Estimated by a model fitted to DFT

According to ML-r²SCAN+rVV10, hexagonal LaCu₂ (0001) on a trigonal Ti₂O (0001) substrate has an interfacial work of separation of 3.6 J m-2.
At the ML-r²SCAN+rVV10 level, cubic KZnF₃ (110) on a cubic GaAs (110) substrate shows an interfacial work of separation of 0.8 J m-2.
At the ML-r²SCAN+rVV10 level, cubic Mo₃Si (110) on a fcc Pd (111) substrate shows an interfacial work of separation of 4.7 J m-2.
According to ML-r²SCAN+rVV10, monoclinic Pt₃Si (101̄) on an orthorhombic Sb₂S₃ (101) substrate (remark: this method failed a lab check: work of separation) has an interfacial work of separation of 1.1 J m-2.